* GaAs0.6875P0.3125/Si0.5Ge0.5 on Ge(001): ML-HSE06 + SOC predicted bandgap of the second layer 0.7 eV
* AlSb$_{0.1875}$As$_{0.8125}$/Ga$_{0.6875}$In$_{0.3125}$Sb heterojunction (substrate: InP(001)): ML-HSE06 + SOC predicted bandgap of the second layer 0.38 eV
* Al$_{0.0625}$Ga$_{0.9375}$As$_{0.4375}$Sb$_{0.5625}$/AlSb$_{0.875}$As$_{0.125}$ heterojunction (substrate: In$_{0.875}$Al$_{0.125}$As(001)): ML-HSE06 + SOC predicted bandgap of the second layer 1.4 eV
* In0.6875Al0.1875Ga0.125P/CdTe0.875Se0.125 on GaSb(001): ML-HSE06 + SOC predicted bandgap of the second layer 1.1 eV
* InP$_{0.375}$As$_{0.625}$/GaSb heterojunction (substrate: GaP$_{0.1875}$Sb$_{0.8125}$(001)): ML-HSE06 + SOC predicted bandgap of the second layer 0.7 eV
* In0.1875Al0.125Ga0.6875As/AlP0.8125Sb0.1875 on GaAs(110): ML-HSE06 + SOC predicted bandgap of the second layer 1.6 eV
* In$_{0.4375}$Ga$_{0.5625}$As$_{0.625}$P$_{0.375}$/Ga$_{0.125}$Al$_{0.875}$As heterojunction (substrate: GaAs(001)): ML-HSE06 + SOC predicted bandgap of the second layer 2.0 eV
* In$_{0.125}$Al$_{0.625}$Ga$_{0.25}$N/AlN heterojunction (substrate: Al$_{0.1875}$Ga$_{0.8125}$N(10$\bar{1}$0)): ML-HSE06 + SOC predicted bandgap of the second layer 5.1 eV
* Ga$_{0.0625}$In$_{0.9375}$As/GaP heterojunction (substrate: InP(001)): ML-HSE06 + SOC predicted bandgap of the second layer 0.8 eV
* In$_{0.625}$Ga$_{0.375}$As$_{0.375}$P$_{0.625}$/In$_{0.6875}$Al$_{0.3125}$As$_{0.625}$P$_{0.375}$ heterojunction (substrate: InP(001)): ML-HSE06 + SOC predicted bandgap of the second layer 1.4 eV
* In0.125Ga0.875As/In0.25Al0.125Ga0.625As on GaAs(001): ML-HSE06 + SOC predicted bandgap of the second layer 1.2 eV
* GaSb$_{0.625}$As$_{0.375}$/In$_{0.875}$Ga$_{0.125}$As$_{0.6875}$P$_{0.3125}$ heterojunction (substrate: InP(001)): ML-HSE06 + SOC predicted bandgap of the second layer 0.7 eV
* Ga$_{0.6875}$Al$_{0.3125}$P/Ga$_{0.8125}$Al$_{0.1875}$As heterojunction (substrate: GaP(001)): ML-HSE06 + SOC predicted bandgap of the second layer 1.5 eV
* ZnSe$_{0.125}$S$_{0.875}$/ZnTe$_{0.0625}$S$_{0.9375}$ heterojunction (substrate: AlP(001)): ML-HSE06 + SOC predicted bandgap of the second layer 2.9 eV
* In$_{0.1875}$Al$_{0.8125}$As$_{0.8125}$P$_{0.1875}$/Al$_{0.1875}$Ga$_{0.8125}$As$_{0.1875}$P$_{0.375}$Sb$_{0.4375}$ heterojunction (substrate: Si(001)): ML-HSE06 + SOC predicted bandgap of the second layer 0.8 eV
* In0.5Al0.5As/InP on In0.75Al0.25As(110): ML-HSE06 + SOC predicted bandgap of the second layer 1.2 eV